Machine-learning estimates, not calculations

trirutile ZnSb2O6 (100)/trirutile MgSb2O6 (100) stack by ML-r²SCAN+rVV10 -> W_sep 3 J/m^2
Fm-3m Pd(111) on Pm-3m TaIr3(111) by ML-r²SCAN+rVV10 -> W_sep 5.02 J/m^2
P4mm BaTiO3(210) on R-3m RbHoSe2(10-14) by ML-r²SCAN+rVV10 -> W_sep 1.34 J/m^2
TiSi2 (010) (Cmcm)/antifluorite Ir2P (110) stack by ML-r²SCAN+rVV10 -> W_sep 3.85 J/m^2
hexagonal NbN (10-10)/rhombohedral Pt3Te4 (0001) stack by ML-r²SCAN+rVV10 -> W_sep 0.46 J/m^2
cubic Cu3Au (100)/cubic YSe (100) stack by ML-r²SCAN+rVV10 -> W_sep 1.74 J/m^2
cubic RuAl (110)/B2 TiTc (110) stack by ML-r²SCAN+rVV10 -> W_sep 5.61 J/m^2
cubic Si (111)/rhombohedral KLaS2 (10-11) stack by ML-r²SCAN+rVV10 -> W_sep 1.19 J/m^2
monoclinic CuAl (10-1)/cubic LaMg (100) stack by ML-r²SCAN+rVV10 -> W_sep 2.72 J/m^2
hexagonal WC (10-11)/trigonal MgAl2C2 (10-11) stack by ML-r²SCAN+rVV10 (remark: this method failed a lab check: work of separation) -> W_sep 2.31 J/m^2
L12 NbIr3 (100)/hexagonal VB2 (10-11) stack by ML-r²SCAN+rVV10 -> W_sep 4.77 J/m^2
Pm-3m YPt3(100) on Pnma ScAlO3(001) by ML-r²SCAN+rVV10 (remark: this method failed a lab check: work of separation) -> W_sep 1.56 J/m^2